TaO2 (100) (P4_2/mnm)/ZrOS (110) (P2_13) junction by ML-r²SCAN+rVV10 (remark: this method failed a lab check) -> interface separation energy 1.40 J m⁻²